Estimated by a model fitted to DFT

Compound & Space group & Case & Method & Remark & Result \\
\hline
ordered Hf$_{0.5}$Zr$_{0.5}$O$_{2}$ & Pc & Co-Co pair (Co$_\text{i}$–Co$_\text{i}$), ordered mixed crystal & ML-predicted HSE & shallow levels aren't counted & transition level above valence band (+3/+2) 2.49 eV \\
GaAs & - & Se-Si pair (SeAs–SiAs) & ML-HSE & - & binding energy (positive if they attract) (Se_As(+1) + Si_As(-1) → Se_As–Si_As(0)) 0.28 eV \\
bixbyite In2O3 & Ia-3 & Ge on In's site next to interstitial Mn & ML-estimated HSE & - & binding energy (positive if they attract) (Fermi level at the host's own trapped hole's level) -1.23 eV \\
anatase TiO$_{2}$ & - & Fe$_\text{i}$ diffusion, charge state +2 & surrogate r²SCAN & - & migration barrier 0.88 eV \\
monoclinic Ga$_{2}$O$_{3}$ & - & Fe-Te pair (FeGa–TeO) & ML-estimated HSE & shallow levels aren't counted & transition level above valence band (+1/0) 1.76 eV \\
α-Al2O3 & R-3c & Cl on O's site next to P on Al's site & ML-HSE & shallow levels aren't counted & transition level above valence band (+3/+1) 4.22 eV \\
ZnO & - & Hf-Re pair (HfZn–ReZn) & ML-HSE & shallow levels aren't counted & transition level above valence band (+3/+2) 2.1 eV \\
Ir & Fm-3m & As migration by the vacancy mechanism, fcc, on Ir's site, paired with a vacancy of Ir & ML-estimated r²SCAN & - & migration barrier 2.05 eV \\
Cu2O & Pn-3m & Fe on Cu's site next to interstitial Co & estimated HSE & - & binding energy (positive if they attract) (Fermi level at the valence band's top) -0.73 eV \\
ZnSe & - & As-Ge pair (AsSe–GeZn) & ML-estimated HSE & - & binding energy (positive if they attract) (between neutral defects) 1.68 eV \\
HfO$_{2}$ & Pca2$_{1}$ & complex formed by Sr replacing Hf and vanadium at an interstitial site & ML-estimated HSE & - & binding energy (positive if they attract) (between neutral defects) 6.3 eV \\
4H-SiC & P6$_{3}$mc & As-Br pair (AsSi–BrC) & ML-HSE & - & binding energy (positive if they attract) (As_Si(+1) + Br_C(+2) → As_Si–Br_C(+3)) -0.75 eV \\
hexagonal La$_{2}$O$_{3}$ & - & Ca-Zr pair (CaLa–ZrLa) & ML-estimated HSE & shallow levels aren't counted & transition level below conduction band (0/-2) 0.44 eV \\
zinc-blende BAs & - & vacancy-assisted diffusion of substitutional Be on B sites, charge state +2 & ML-HSE & - & migration barrier 3.14 eV \\
ZnTe & - & Hf$_\text{i}$ diffusion, charge state +2 & estimated r²SCAN & - & migration barrier 1.41 eV \\
cubic Y$_{2}$O$_{3}$ & Ia-3 & As-Cu pair (As$_\text{O}$–Cu$_\text{i}$) & ML-predicted HSE & shallow levels aren't counted & transition level above valence band (+3/+2) 1.75 eV \\
GaN & - & Al-Mn pair (Al$_\text{Ga}$–Mn$_\text{i}$) & estimated HSE & - & binding energy (positive if they attract) (between neutral defects) 0.06 eV \\
MgO & - & Cl$_\text{i}$ diffusion, charge state +3 & surrogate r²SCAN & - & migration barrier 1.54 eV \\
Si$_{2}$N$_{2}$O & Cmc2$_{1}$ & Al-S pair (AlSi–SN) & ML-HSE & - & binding energy (positive if they attract) (Al_Si(0) + S_N(+1) → Al_Si–S_N(+1)) 0.49 eV \\
HfSiO4 & I41/amd & Sb migration by the interstitial mechanism, zircon-type, charge +1 & surrogate r²SCAN & - & migration barrier 0.63 eV \\
2H-WSe$_{2}$ & P6$_{3}$/mmc & Ta-Ta pair (TaW–TaW) & ML-predicted HSE & - & binding energy (positive if they attract) (between neutral defects) -0.15 eV \\
rutile SnO$_{2}$ & P4$_{2}$/mnm & C-C pair (CO–CSn) & ML-estimated HSE & - & binding energy (positive if they attract) (C_O(+2) + C_Sn(0) → C_O–C_Sn(+2)) 3.34 eV \\
rutile GeO$_{2}$ & - & Te-vacancy pair (TeO–VO) & surrogate HSE & - & binding energy (positive if they attract) (Te_O(+2) + v_O(+2) → Te_O–v_O(+4)) 0.11 eV \\
zinc-blende Si$_{0.5}$Ge$_{0.5}$ & - & Ag-In pair (AgGe–InGe), ordered mixed crystal & ML-estimated HSE & - & binding energy (positive if they attract) (Fermi level at the valence band's top) 0.45 eV \\